ML-HSE06 + spin-orbit coupling gives the GaN/In₀.₁₈₇₅Al₀.₅Ga₀.₃₁₂₅N interface on AlN(10−10) (remark: this method failed a lab check) a VBO (GaN relative to In₀.₁₈₇₅Al₀.₅Ga₀.₃₁₂₅N) of 0.11 eV.

ML-r²SCAN with HSE06 band edges gives YIn3 on Ge(110) (remark: this method failed a lab check) a φBn of 0.50 eV.

ML-hybrid DFT (HSE06) predicts that aluminum gallium antimonide (AlGaSb₂) (space group P-4m2) has a predicted bandgap energy of 1.03 eV.

ML-RPBE predicts that the (21-31) facet of radium molybdenum telluride (RaMo₃Te₃) (space group P6₃/m) has a RPBE adsorption energy of O of 0.00 eV.

ML-DFT (r2SCAN) predicts that the Mg-Ga-Co-Pd compound Mg₂Ga₃₁Co₃Pd₆ (space group Pmma) has a plasma frequency ωp of 3.55 eV.

ML-r²SCAN+rVV10 predicts that NaCdInS3 (space group Cm) has an average lattice thermal conductivity κL at 300 K without isotope scattering (Boltzmann transport equation, r2SCAN) of 2.92 W/mK.

ML-r²SCAN with HSE06's shift gives amorphous Ge₁₁As₁₂Te₂₉Se₄₈ (remark: a learned potential made the glass; this method failed a lab check) a predicted optical gap E_opt from Tauc extrapolation of 1.12 eV.

ML-r²SCAN+U predicts that lithium manganese oxide (LiMn₄O₈) (space group P2₁2₁2₁) has a G-modulus of 62 GPa.